* KYMnO4 [Pbcm]: ML-r2SCAN ionic permittivity 9.3
* RbMgAs [P4/nmm]: ML-r2SCAN ionic permittivity 4.6